# Approximate values from a learned model for real and hypothetical materials (not calculations)

1. Ag1 Dy1 S2 (No. 19): ML-hybrid DFT (HSE06) birefringence 0.11
2. W5Re2O22 (Cmc21): ML-hybrid DFT (HSE06) birefringence 0.15
3. Co1 Cr1 O3 (No. 148): ML-r²SCAN+U and HSE06 birefringence 0.04
4. Dy7 F3 O9 (No. 146): ML-DFT (r2SCAN) birefringence 0.02
5. In1 Mg1 Te4 Tl1 (No. 82): ML-r²SCAN+rVV10 and PBEsol+U birefringence 0.05
6. Cu2 Na1 O4 (No. 88): ML-hybrid DFT (HSE06) birefringence 0.89
7. SnClF (P4/nmm): ML-hybrid DFT (HSE06) birefringence 0.22
8. K3 Li1 Nb2 O7 (No. 20): ML-DFT (r2SCAN) birefringence 0.08